Rough figures, taken from calculations and perturbed at random.

Our approximate hybrid DFT (HSE06) estimate of the E$_b$ (neutral pair from neutral constituents, isolated defects minus complex) for Te$_{As}$–H$_{i}$ in zinc-blende aluminum arsenide is about 2.56 eV.
The predicted ΔE$_{seg}$ (bulk Si → interface) for the Ge/Si(001) heterojunction with H incorporated interstitially at the interface (1.69·10¹⁴ at./cm²), using approximate hybrid DFT (HSE06), is about -0.1 eV.
The entry for Au$_{Si}$–Fe$_{i}$ in diamond cubic silicon (remark: at or just beyond a band edge in HSE06) records the approximate DFT (r2SCAN) trap level E$_t$ − E$_v$ (+2/+1) as about -0.20 eV.
The entry for C$_{O}$–Zn$_{Al}$ in alpha-aluminum oxide records the approximate hybrid DFT (HSE06) E$_b$ (neutral pair from neutral constituents, isolated defects minus complex) as about 2.4 eV.
Turning to Al$_{Ga}$–S$_{O}$ in monoclinic gallium(III) oxide, the approximate DFT (r2SCAN) E(d = 4.4 Å) − E(nearest pair) for q = 0 (lowest found) amounts to -0.10 eV.
Estimated valence band discontinuity ΔE$_v$ (positive if higher in In$_2$Se$_3$-oct) for a bilayer with PdSe$_2$ on top of In2Se3-oct (remark: this method failed a lab check: barrier for holes) (approximate r2SCAN+rVV10 with HSE06 band edges): -0.79 eV.
Our approximate DFT (r2SCAN) estimate of the E$_m$ in the (0 0 1) plane for interstitial Sn (Sn$_{i}$) diffusion in bulk 2H-tungsten diselenide (P6$_3$/mmc, q = +2) (remark: r2SCAN's barrier changed by -0.26 eV from the smaller supercell to the larger, so it may not be converged in the cell's size) is about 1.5 eV.
